These calculated values have been blurred a little, so none is exact.

Applied to B in place of Ge or Si at the interface of Ge on Si(110) (0.8×10¹⁴ per cm²), approximate r2SCAN gives the interface segregation energy E_seg with respect to bulk Ge as about 0.08 eV.
The per-defect segregation energy for a Σ11(332) grain boundary in Mo with O in hole 2, according to approximate r2SCAN, is about -2.6 eV.
Approximate PBE0 | the aluminum-carbon pair (Al_B–C_B) in h-BN (P63/mmc) | ε(+1/0) − Ev | about 4.76 eV
The predicted electron Schottky barrier shift ΔφBn for silicon contacted by amorphous Ti0.50Si0.50 (sample 2) with Ga in place of Si at site 1 of plane 3 (4 neighboring Si atoms), using approximate r2SCAN (VASP, relaxed), is about 0.24 eV.
Using approximate r2SCAN, we find that the E(d = 4.98 Å) − E(nearest pair) for q = 0 (lowest found) for the magnesium-vacancy pair (Mg_Hf–v_O) in m-HfO2 is about 1.0 eV.
[approximate HSE06] The pairing energy (positive = bound) for Fermi level at the valence band maximum for the carbon-vacancy pair (C_Si–v_Si) in 4H-SiC (remark: C_Si–v_Si(+1) can rearrange into a lower defect; C_Si–v_Si can rearrange into a lower defect; v_Si can rearrange into a lower defect) is about 1.12 eV.
In this work, the migration energy barrier along the [0 0 1] direction for migration of the Ga_Sn–v_Sn pair in rutile SnO2 (charge state -5) (remark: r2SCAN's barrier changed by -0.32 eV from the smaller supercell to the larger, so it may not be converged in the cell's size; The guest and the vacancy have formal charges of one sign, so they may repel, and be kept together only by the definition) at the approximate r2SCAN level is 2.2 eV.
Entry for the carbon-tungsten pair (C_O–W_In) in c-In2O3 (remark: C_O–W_In(+6) has rearranged away from the named sites; the host may rearrange around C_O–W_In(+6); C_O–W_In(+6) may not be converged; C_O–W_In(+5) has rearranged away from the named sites; the host may rearrange around C_O–W_In(+5); C_O–W_In(+5) may not be converged; a level of C_O–W_In may be missing): approximate HSE06 ε(+6/+5) − Ev = 0.95 eV.
Note that the approximate HSE06 pairing energy (positive = bound) for In_Ga[0] + S_O[0] ⇌ (In_Ga-S_O)[0] for the indium-sulfur pair (In_Ga–S_O) in monoclinic Ga2O3 is -0.3 eV.
Q: What is the approximate r2SCAN migration barrier in all three dimensions for palladium hopping between interstitial positions in wurtzite BeO (charge state +2)? A: 0.73 eV.
The predicted ε(+2/0) − Ev for O on N's site next to Si on Al's site in wurtzite AlN (P63mc), using approximate r2SCAN, is about 3.02 eV.
Using approximate r2SCAN, we find that the valence band offset (In0.5Ga0.5P relative to GaAs) for the In0.5Ga0.5P/GaAs(001) interface is -0.2 eV.
For a system consisting of the aluminum-vacancy pair (Al_Ga–v_Ga) in indium gallium zinc oxide (InGaZnO4) (P2/m, ordered arrangement of the alloy atoms) (remark: the host may rearrange around Al_Ga–v_Ga(0); Al_Ga–v_Ga can rearrange into a lower defect), the approximate r2SCAN ε(0/-2) − Ev is 0.3 eV.
At the approximate r2SCAN level, the impurity-vacancy binding energy (positive for attraction) for migration of the Si_Ag–v_Ag pair in Ag is 0.1 eV.
